| crystal | symmetry | theory | predicted energy band gap [eV] |
|---|---|---|---|
| SrSc2Be7C9 | P4/mmm | ML-r2SCAN | 0.00 |
| ScV6Sn6 | P6/mmm | ML-r2SCAN | 0.00 |